Calculated results with some random noise added

Within approximate DFT-HSE06, the Mg-N pair (MgAl–NO) in theta-Al2O3 is found to have a (0/-1) thermodynamic transition level above the valence band edge of 1.51 eV.